compound; symmetry; theory; mean sound speed [km/s]
Ca16PdRu4Au3; #123; ML-r2SCAN meta-GGA; 2.20
Al18Ni12Ag15Pt10; R3m; ML-r2SCAN meta-GGA; 2.45
Ca6NbO8; Fm-3m; ML-r2SCAN meta-GGA; 4.96
BiInSn2Te4; #119; ML-r2SCAN+rVV10; 1.99
AlZr4S8; F-43m; ML-r2SCAN meta-GGA; 3.33
Y3GaAgAuIn3; #174; ML-r2SCAN meta-GGA; 2.61
NbMnP2; #62; ML-r2SCAN meta-GGA; 4.51
Mg10Zr18Zn7Co3; #162; ML-r2SCAN meta-GGA; 2.98
Cr3SiNi3Ge12; #139; ML-r2SCAN meta-GGA; 3.39
Ca3Pd2Sn3Si; #189; ML-r2SCAN meta-GGA; 2.70
SrY3Pt; I4mm; ML-r2SCAN+rVV10; 2.02
Ca3Si6Sb8; P4332; ML-r2SCAN meta-GGA; 2.38